ML estimates for materials that may not exist:

formula & symmetry & case & theory & remark & result \\
\hline
HfO2 (100) (polar orthorhombic hafnia structure)/Tl (0001) interface & - & - & ML-r²SCAN+rVV10 with HSE06 band edges & - & electron injection barrier 1.46 eV \\
orthorhombic Y3Sc2Ga10Au15 & Cmm2 & - & ML-DFT-r2SCAN & - & room-temperature resistivity 44.1 μΩ cm \\
Fm-3m LaSe(100) on Pnma SrZrO3(010) & - & - & ML-r²SCAN+rVV10 & this method failed a lab check & work per unit area to separate the interface into two free surfaces 1.45 J/m² \\
a-Se78Ge13Si9 & - & - & ML-r²SCAN+D3 & a learned potential made the glass & predicted E_g excluding tail states 1.82 eV \\
monoclinic Co6V2O9(11-1) surface & C2/m & - & ML-DFT-r2SCAN & - & E_vac − E_VBM 3.76 eV \\
amorphous Mg40Si36La24 oxynitride with 30% N & - & - & ML-DFT-HSE06 & a learned potential made the glass & predicted band gap including tail states 3.91 eV \\
orthorhombic LaAu4Ge & Cmcm & - & ML-DFT-r2SCAN & - & ω_p 4.07 eV \\
tetragonal MgRuGe2 & P4/mmm & - & ML-DFT-r2SCAN & - & predicted band gap 0.00 eV \\
a-Te67In25As8 & - & - & ML-r²SCAN+rVV10 & a learned potential made the glass & tensile modulus 23.0 GPa \\
Pbam Bi2Al4O9(100) on Fdd2 Sr3P4(010) & - & - & ML-r²SCAN+rVV10 with HSE06 band edges & - & valence band lineup (film measured from the substrate) -2.27 eV \\
crystalline AlW on top of amorphous HfO2, with 7 O/nm² at the interface & - & - & ML-DFT-r2SCAN & a learned potential made the glass; this method failed a lab check & effective work function (EWF) 3.83 eV \\
B-terminated W2B (001) (CuAl2 type)/Sc (0001) interface & - & - & ML-r²SCAN+rVV10 & this method failed a lab check & reversible work per unit area to separate the interface into two free surfaces 4.32 J/m² \\
monoclinic C2H6F3NOSi & P2_1/c & - & ML-r²SCAN+rVV10 & - & predicted band gap 6.85 eV \\
Co68Si17B15 metallic glass & - & - & ML-DFT-r2SCAN & a learned potential made the glass & gravimetric density 7.68 g cm⁻³ \\
two-layer MgC4H2O4(H2O)2 & - & - & ML-r²SCAN+rVV10 & this method failed a lab check & energy per unit area required to separate the layers 0.573 J/m² \\
amorphous SiO2/HfO2 with an oxide layer of 75% Ce and 25% Mo & - & - & ML-DFT-r2SCAN & a learned potential made the glass; this method failed a lab check; the HfO2 is largely crystalline & threshold voltage shift -0.474 V \\
a-Al0.51Si0.44Ti0.05O1.52N0.15 & - & - & an ML model of a learned potential & - & specific mass 2.64 g cm⁻³ \\
P4/nmm ThOS (001) deposited on P6_3/mmc LiO (11-20) & - & - & ML-r²SCAN+rVV10 & this method failed a lab check & work per unit area to separate the interface into two free surfaces 1.04 J/m² \\
monoclinic Hf2Ti2Si3(11-1) surface & C2/c & - & ML-DFT-r2SCAN & - & E_vac − E_F 3.82 eV \\
rhombohedral Ga6TlSe11S3 & R3 & - & ML-DFT-HSE06 & - & predicted band gap 0.70 eV \\
Pd4AlSi3 & R3 & - & ML-DFT-r2SCAN & - & B_0 166 GPa \\
TiSn2 & P-3m1 & (01-11) surface & ML-r²SCAN+rVV10 & - & E_vac − E_F 4.27 eV \\
triclinic Sr9Li2Zr3Se16 & P-1 & - & ML-DFT-r2SCAN & - & mean κ_lat at room temperature with no phonon–isotope scattering (r2SCAN phonon BTE) 1.31 W/m-K \\
cubic LiCoCu4Si6O16(111) surface & Fd-3m & from the bulk band edges & ML-r²SCAN+U & - & E_vac − E_VBM 5.12 eV \\